Machine-learning estimates, not calculations

- cubic CoSi(100)/hexagonal Ru(0001): estimated r2SCAN+rVV10 W_sep 4.2 J/m^2
- chalcopyrite CuBS2(101)/monoclinic HfZrO4(001) [ferroelectric hafnia (100)]: estimated r2SCAN+rVV10 W_sep 0.91 J/m^2
- hexagonal WN(0001)/hexagonal K3P(10-10): estimated r2SCAN+rVV10 (remark: this method failed a lab check: work of separation) W_sep 1.68 J/m^2
- Im-3m Mo(110) on P63/mcm Hf5Si3(0001): estimated r2SCAN+rVV10 W_sep 4.5 J/m^2
- rhombohedral B6As(0001)/monoclinic V2O5(001): estimated r2SCAN+rVV10 W_sep 1.92 J/m^2
- P42/mnm Bi2MgO6(100) on I-42m Zr3GeO8(001): estimated r2SCAN+rVV10 W_sep 1.24 J/m^2
- monoclinic Nb2Se(001)/rhombohedral Al4C3(0001): estimated r2SCAN+rVV10 (remark: this method failed a lab check: work of separation) W_sep 0.75 J/m^2
- orthorhombic Pd7Se4(010)/L12 NbIr3(100): estimated r2SCAN+rVV10 W_sep 4 J/m^2